Surrogate-model predictions

At the ML-estimated r2SCAN+rVV10 level, Tc(10-10)/VB2(10-11) shows a work of separation W_sep of 4.6 J m⁻².
At the ML-estimated r2SCAN+rVV10 level, FeAl6(001)/Ca2PI(0001) (remark: this method failed a lab check: work of separation) shows a work of separation W_sep of 0.27 J m⁻².
According to ML-estimated r2SCAN+rVV10, Cd(0001)/BaAl2O4(0001) (remark: this method failed a lab check: work of separation) has a work of separation W_sep of 0.67 J m⁻².
At the ML-estimated r2SCAN+rVV10 level, Pm-3n Nb3Au(100) on Pm-3m AuZn(100) shows a work of separation W_sep of 3.46 J m⁻².
At the ML-estimated r2SCAN+rVV10 level, YOF(01-12)/Th3N4(0001) shows a work of separation W_sep of 1.96 J m⁻².
At the ML-estimated r2SCAN+rVV10 level, TiB2(0001)/SnTe(100) (remark: this method failed a lab check: work of separation) shows a work of separation W_sep of 3.09 J m⁻².
At the ML-estimated r2SCAN+rVV10 level, CuAlS2(110)/LiB3O5(100) shows a work of separation W_sep of 1.02 J m⁻².
According to ML-estimated r2SCAN+rVV10, RbF(100)/NaAlF4(010) has a work of separation W_sep of 0.37 J m⁻².
At the ML-estimated r2SCAN+rVV10 level, Au(001) on a MgCO3(10−14) (calcite structure) substrate (remark: this method failed a lab check: a work of adhesion's change between two substrates) shows a work of separation W_sep of 0.45 J m⁻².
According to ML-estimated r2SCAN+rVV10, YN(100)/Cu2ZnSnS4(001) has a work of separation W_sep of 1.28 J m⁻².
According to ML-estimated r2SCAN+rVV10, ScAlN2(110) [wurtzite (10-10)]/CuGaTe2(110) has a work of separation W_sep of 0.92 J m⁻².
At the ML-estimated r2SCAN+rVV10 level, RuAl(110) on a PtSi(111) (MnP structure) substrate (remark: this method has passed no lab check, and failed one on pairs that react) shows a work of separation W_sep of 3.62 J m⁻².
At the ML-estimated r2SCAN+rVV10 level, La(111) on a MoO2(−101) (tugarinovite structure) substrate (remark: this method has passed no lab check, and failed one on pairs that react) shows a work of separation W_sep of 3.22 J m⁻².
At the ML-estimated r2SCAN+rVV10 level, ScS(100)/Na2Te(111) (remark: this method failed a lab check: work of separation) shows a work of separation W_sep of 0.24 J m⁻².
According to ML-estimated r2SCAN+rVV10, RhTe(10-10)/Ba2ZnAs2(010) (remark: this method failed a lab check: work of separation) has a work of separation W_sep of 0.63 J m⁻².
According to ML-estimated r2SCAN+rVV10, Co2AlSi2(0001)/Sc2O2S(0001) (remark: this method failed a lab check: work of separation) has a work of separation W_sep of 0.62 J m⁻².
According to ML-estimated r2SCAN+rVV10, Pm-3n Nb3Ge(110) on F-43m CuCl(110) (remark: this method failed a lab check: work of separation) has a work of separation W_sep of 2.55 J m⁻².
According to ML-estimated r2SCAN+rVV10, Co2MnSi(110)/ZnSe(100) (remark: this method failed a lab check: work of separation) has a work of separation W_sep of 1.54 J m⁻².
According to ML-estimated r2SCAN+rVV10, CuZn(110) on a RuB2(210) (ruthenium diboride structure) substrate (remark: this method has passed no lab check, and failed one on pairs that react) has a work of separation W_sep of 2.94 J m⁻².
According to ML-estimated r2SCAN+rVV10, Cu2CdSnTe4(001)/LaOF(001) has a work of separation W_sep of 0.34 J m⁻².
At the ML-estimated r2SCAN+rVV10 level, Fm-3m Pt(111) on Fm-3m Rb2O(110) (remark: this method failed a lab check: work of separation) shows a work of separation W_sep of 1.28 J m⁻².
According to ML-estimated r2SCAN+rVV10, ThP(100)/SrBi2O4(100) (remark: this method failed a lab check: work of separation) has a work of separation W_sep of 0.73 J m⁻².
At the ML-estimated r2SCAN+rVV10 level, HfN(100)/Fe(100) shows a work of separation W_sep of 2.74 J m⁻².
According to ML-estimated r2SCAN+rVV10, Pnnm Pd2B(110) on Pa-3 MgTe2(100) (remark: this method failed a lab check: work of separation) has a work of separation W_sep of 1.18 J m⁻².
According to ML-estimated r2SCAN+rVV10, Ag2F(10-10)/HgCdO2(11-1) (remark: this method failed a lab check: work of separation) has a work of separation W_sep of 0.97 J m⁻².
At the ML-estimated r2SCAN+rVV10 level, hexagonal YSi2(10-11)/GaGeTe(0001) (remark: this method failed a lab check: work of separation) shows a work of separation W_sep of 0.31 J m⁻².
According to ML-estimated r2SCAN+rVV10, Pt2Ge3(100)/HoRh(110) has a work of separation W_sep of 3.06 J m⁻².
At the ML-estimated r2SCAN+rVV10 level, BaPd(010)/ZrMo2(110) shows a work of separation W_sep of 1.88 J m⁻².
According to ML-estimated r2SCAN+rVV10, Hf(10-11)/Pd13Te3(100) has a work of separation W_sep of 4.44 J m⁻².
According to ML-estimated r2SCAN+rVV10, CoPt(001)/K2Se3(010) (remark: this method failed a lab check: work of separation) has a work of separation W_sep of 2.62 J m⁻².
At the ML-estimated r2SCAN+rVV10 level, Ta(110)/HfTe5(021) shows a work of separation W_sep of 2.24 J m⁻².
At the ML-estimated r2SCAN+rVV10 level, TaN(10-10) [P-6m2]/MnGa(001) shows a work of separation W_sep of 3.02 J m⁻².